Read every value below as a machine-learned estimate of what the stated method would give, not as a calculation or measurement. Some random noise has been added.

With exchange and correlation described by estimated r2SCAN, the segregation energy (dopant energy at the best interface site minus that inside the semiconductor) for the N_i defect at the interface of Ba on SiGe (110) (remark: an idealized interface) is -2.5 eV.
Modelling an extra W atom between lattice sites at the plane of contact between ScAg and Si (110) (remark: an idealized interface) with estimated r2SCAN, one finds that the segregation energy (best interface site versus semiconductor bulk, negative values favour pile-up) is about -2.61 eV.
Applied to a substitutional Te atom at the boundary between Si (110) and a film of Mo3Si (remark: an idealized interface), estimated r2SCAN gives the segregation energy per atom (most stable interface position minus a position inside the semiconductor) as -2.0 eV.
For Zr5Ge3 (Mn5Si3 type) on SiGe (110) with interstitial Mn at the interface (remark: an idealized interface), the interface segregation energy (lowest-energy interface site minus semiconductor bulk site) at the estimated r2SCAN level of theory is -1.96 eV.
For B at a site normally held by Ge at the interface of Ge (100) with an overlayer of ZrGe2 (remark: an idealized interface), the interfacial segregation energy expected from estimated r2SCAN is about -0.2 eV.
Going by estimated r2SCAN, the segregation energy per dopant atom for one Sn atom in place of a host Si atom at the Si (111) face beneath a layer of Mo3P (remark: an idealized interface) should be -0.4 eV.
The estimated r2SCAN value of the bulk-to-interface transfer energy (dopant energy at the best interface site minus that in the semiconductor) for the Mo/Si (110) interface with substitutional Ge (remark: an idealized interface) is about -0.3 eV.
Note that the estimated r2SCAN segregation energy (final minus initial energy as the dopant leaves the semiconductor interior for the best interface site) for O at an interstitial site in the interfacial region of LaGe/Ge (110) (remark: an idealized interface) is -3.5 eV.
In the case of the P_Si substitutional defect at the Si (100) face beneath a layer of GdSi2 (remark: an idealized interface), the energy of segregation (dopant at the optimal interface site minus dopant in the semiconductor) from estimated r2SCAN is -1.4 eV.
We report the estimated r2SCAN dopant segregation energy (positive if the dopant prefers the semiconductor interior to every interface site) for substitutional Be at the Au/Si (110) interface (remark: an idealized interface) as about -1.54 eV.
[estimated r2SCAN] The segregation energy for one Fe atom in an interstitial position placed at the ZrAg-on-Si (100) interface (remark: an idealized interface) is -3.3 eV.
Estimated r2SCAN predicts the solute segregation energy (energy with the dopant at its preferred interface site less that with it in the semiconductor) for one Fe atom in an interstitial position sitting between the CoSi2 film and the Si (111) surface (remark: an idealized interface) to be -2.5 eV.
Within the estimated r2SCAN approximation, the best-site segregation energy for Sn substituting for Si at the interface between RhGe and Si (100) (remark: an idealized interface) takes the value 0.0 eV.
Turning to the Pt2Si (ThH2 type)/Si (110) interface with a substitutional Ge atom (remark: an idealized interface), the estimated r2SCAN bulk-to-interface segregation energy amounts to about 0.00 eV.
The bulk-to-interface transfer energy (dopant energy at the best interface site minus that in the semiconductor) that estimated r2SCAN assigns to one Be atom in place of a host Si atom at the boundary between Si (110) and a film of Cd (remark: an idealized interface) is -0.7 eV.
Using estimated r2SCAN, we find that the energy of segregation (dopant at the optimal interface site minus dopant in the semiconductor) for a single Fe interstitial placed at the YPb3 (relaxed from COD 1522335)-on-Ge (100) interface (remark: an idealized interface) is about -2.1 eV.
In the estimated r2SCAN description of one Nb atom in an interstitial position at an interface site in the Ni2Ge/Si (110) stack (remark: an idealized interface), the bulk-to-interface transfer energy (dopant energy at the best interface site minus that in the semiconductor) is -2.74 eV.
Using estimated r2SCAN, we find that the best-site segregation energy (interface minus semiconductor interior) for an interface between Ho0.7Si0.3O1.41N0.16 and Ge (100) containing substitutional As on the Ge site (remark: an idealized interface; a learned potential made the glass) is -0.6 eV.
